Machine-learning estimates, not calculations

formula; theory; remark; W_sep [J/m^2]
CsF(100)/hexagonal BN(0001) interface; estimated r²SCAN+rVV10; -; 0.21
Nb2GaC(0001)/Zr(10-11) interface; estimated r²SCAN+rVV10; -; 4.27
Ni2In3(0001)/Ir(100) interface; estimated r²SCAN+rVV10; -; 3.46
Ta(110)/La2TiO5(001) interface; estimated r²SCAN+rVV10; this method failed a lab check: work of separation; 2
PdTe2(0001)/SrF2(110) interface; estimated r²SCAN+rVV10; this method failed a lab check: work of separation; 0.25
YSe(100)/Nb3Pt(100) interface; estimated r²SCAN+rVV10; -; 2.21
Sr4P2O(001)/MgBr2(0001) interface; estimated r²SCAN+rVV10; -; 0.27
Ti3O(0001)/tetragonal GeO2(101) interface; estimated r²SCAN+rVV10; this method failed a lab check: work of separation; 6.97
FeSi(100)/CdZnTe2(001) [zincblende (100)] interface; estimated r²SCAN+rVV10; -; 1.53
LiGa(100)/AuBr(001) interface; estimated r²SCAN+rVV10; this method failed a lab check: work of separation; 0.41
Ti2GaN(0001)/Co2FeAl(111) interface; estimated r²SCAN+rVV10; -; 4.98
Ag(111) on Ta2C(0001) (anti-CdI2 structure); estimated r²SCAN+rVV10; this method has passed no lab check, and failed one on pairs that react; 3.28
Fm-3m Pt(111) on P4/mmm TaRu(101); estimated r²SCAN+rVV10; -; 5.58
PtGe2(010)/monoclinic Ga2O3(100) interface; estimated r²SCAN+rVV10; this method failed a lab check: work of separation; 0.94
Mo5Si3(101)/NiAs(10-10) interface; estimated r²SCAN+rVV10; -; 3.03
I41md NbAs(001) on Pca21 ZrO2(110); estimated r²SCAN+rVV10; this method failed a lab check: work of separation; 2.19
Al(111)/Sb2Te2Se(0001) interface; estimated r²SCAN+rVV10; this method failed a lab check: work of separation; 0.44
Mo3Si(100)/Fe(110) interface; estimated r²SCAN+rVV10; -; 4.45
Cd(10-10)/RuAl2(111) interface; estimated r²SCAN+rVV10; this method failed a lab check: work of separation; 1.93
CuS2(100)/Fe3O4(100) interface; estimated r²SCAN+rVV10; -; 1.69
Cmcm ScGe2(021) on Pm-3m TmMg(100); estimated r²SCAN+rVV10; -; 2.91
Cu(111)/Cu3Al(001) interface; estimated r²SCAN+rVV10; -; 3.38
InSb(100)/FeF2(001) interface; estimated r²SCAN+rVV10; -; 0.9
Fm-3m NdTe(100) on P4/mmm TiAlN2(001) [rock salt (100)]; estimated r²SCAN+rVV10; -; 1.09
Pm-3m VIr3(111) on I4/mcm W5Si3(101); estimated r²SCAN+rVV10; -; 5.07
CoSb3(110)/K2O(110) interface; estimated r²SCAN+rVV10; -; 1.45
Pt2Si(101)/Hf2Ge(112) interface; estimated r²SCAN+rVV10; -; 3.71
P-31c Ti6O(0001) on P63/mmc VP(10-10); estimated r²SCAN+rVV10; -; 4.35
Nb2Se3(10-1)/NbAs(101) interface; estimated r²SCAN+rVV10; -; 0.77
Cmcm SrSn(111) on Immm Ti3B4(001); estimated r²SCAN+rVV10; -; 1.67
R-3m Ba2NF(01-12) on I4/mmm Sr4As2O(001); estimated r²SCAN+rVV10; -; 0.68
In(101)/InAs(111)A interface; estimated r²SCAN+rVV10; this method failed a lab check: work of separation; 1.03